Estimates, from a fitted model

# ML-estimated band gap [electron volts]; ML-estimated thermal conductivity [W/(m K)]; ML-estimated bulk modulus [GPa]
Sb2S2.17Se0.83: 1.44 0.98 28
Cs2RbEuI6: 1.99 0.62 11
KLuO2 (R-3m): 5.98 5.9 90
K0.01Rb1.99Gd2P2Se9: 2.20 0.85 22
Al0.85Ga0.15As0.6Sb0.4: 1.59 9.9 67
Sb1.98Ni0.02S3: 1.67 1.18 27
TlNiS3: 1.04 1.79 38
Li2.2Cr2.8TeO6: 2.10 2.96 110
Cr1.98Sb0.02WO6: 2.08 8.5 210
NaGa6Ge3SbTe5: 1.01 1.34 36
BrLa2O4Y: 5.00 3.07 77
Cs2Dy3In9Pd3Se22: 1.34 0.63 30
In4SnSe7: 1.76 0.78 29
O2SbZn: 2.19 13.1 74
RbErTe2: 2.41 1.59 30
MnZn10As6O21: 3.53 2.30 72
KNi0.06Zn1.94BBr2O3: 5.67 2.05 27
Zn0.3Mn0.7Ga2Se4: 2.47 2.04 45
BrOTb (P4/nmm): 5.28 3.08 49
LiLaSi0.9Ge0.1S4: 3.67 1.33 47
Cs12Li3Fe5O13: 2.26 0.97 34
BiBrO4SbY: 2.19 1.54 73
K5P0.5As0.5S4Cl2: 3.13 0.74 17
Na4HgP1.88Sb0.12: 1.44 1.60 26
ScBr3: 3.95 1.70 15
CoGe2N5Ni2: 1.80 14.3 170
SmB4BrO8: 5.23 3.12 78
K2CaV4O12 (P4/nbm): 2.89 1.81 39
BeO0.62S0.38: 6.09 36.9 150
Mn2BrNF10: 3.23 0.94 16
Cl2H6O11Sr: 7.68 1.12 29
Bi2Se2.99S0.01: 0.30 1.24 41